Neural-network predictions for real and hypothetical materials (not first-principles results).

Calculations on calcium-site manganese in SrCa₅Te₆ (C2/m) with ML-r²SCAN+rVV10 with HSE06 band edges (remark: further charges may be stable) yield a transition level above valence band (+1/0) of 0.01 eV. With ML-r²SCAN, we obtain for ZrZn2 on Ge(001) an interface energy of 0.23 J/m². With an ML model of a dielectric-dependent hybrid + SOC, we obtain for SrSn0.75Ge0.25O3/K0.5Ag0.5Ta0.75Sb0.25O3 on NdGaO3(001) (remark: this method failed a lab check) an electron barrier from the first layer into the second of -0.05 eV. With ML-r²SCAN+rVV10, we obtain for the Sr₇Ta₇Ag₃Te₇O₄₇(021) surface (P2₁/c) a surface energy of 1.23 J/m2. Calculations on Y2Pt3Si (P21/m) with ML-r²SCAN yield a plasma frequency of 3.23 eV. Calculations on TaB (Cmcm) with ML-r²SCAN (remark: without LO-TO splitting) yield a highest zone-center phonon of 667 cm-1. With ML-HSE, we obtain for selenium-site iodine in Rb₂Se₂ (P-62m) (remark: further charges may be stable) a transition level above valence band (+1/0) of 0.60 eV. With ML-r²SCAN, we obtain for YCuSn2 (Cmcm) a resistivity at 300 K of 37.5 μΩ cm. Calculations on ML GeS in contact with HfTe₂ with ML-r²SCAN+rVV10 yield a unrelaxed work of separation of 0.27 J/m². Calculations on ordered LaIn₀.₅Al₀.₅ (P4/m) with ML-r²SCAN yield a predicted band gap of 0.00 eV. Calculations on the Ca₁₆CuSi₇O₃₂(012) surface (P1) (from the bulk band edges) with ML-r²SCAN yield an ionization potential of 5.14 eV. With ML-RPBE, we obtain for the (001) surface of Ta7PtB8 (Pmmn) an adsorption energy of OH by RPBE of 0.31 eV. Calculations on GeNb₃Te₆ (Pnma) with ML-r²SCAN yield a shear modulus of 21.2 GPa. With ML-GGA-PBEsol, we obtain for HfRhCu2 (I4/mmm) a predicted band gap of 0.00 eV. With ML-r²SCAN+rVV10, we obtain for Imm2 Cu₂SnTe₃(010) on a C2/m AlNbO₄(20-1) substrate, fit 4 (remark: this method failed a lab check) a work of separation of 0.30 J/m². With ML-r²SCAN+rVV10, we obtain for amorphous In–Si–Zn–O (27.5 at.% In, 7.8 at.% Si, 3.9 at.% Zn and 60.8 at.% O) (remark: a learned potential made the glass) a formation energy of -2.04 eV/atom. With ML-r²SCAN, we obtain for HgY₂Se₂S₂ (Cm) (300 K) an isotopically pure lattice thermal conductivity of 1.60 W/(m K). With ML-r²SCAN, we obtain for the KGeB₃(10-10) surface (R-3m) a surface energy of 1.12 J/m2. Calculations on sulfur-site nitrogen in GeS₂ (I-42d) with ML-r²SCAN with HSE06 band edges (remark: further charges may be stable) yield a transition level above valence band (0/-1) of 1.19 eV. Calculations on Zn₀.₁₈₇₅Mg₀.₈₁₂₅S₀.₀₆₂₅Se₀.₉₃₇₅/In₀.₂₅Al₀.₇₅Sb on a (110) GaAs substrate with ML-HSE06 + SOC (remark: this method failed a lab check) yield a hole barrier from the first layer into the second of -2.49 eV. Calculations on a neutral Te vacancy in Pt5ZnTe (P4/mmm) (Te-rich) with ML-r²SCAN yield a formation energy of 2.38 eV. With ML-r²SCAN+rVV10, we obtain for ML PtTe₂ in contact with Au(100) a unrelaxed work of separation of 1.06 J/m². Calculations on Gd7O12 (R-3) with ML-r²SCAN yield a bulk modulus of 132 GPa. Calculations on Sc6MoC6 (R-3) with ML-r²SCAN yield a shear modulus of 102 GPa.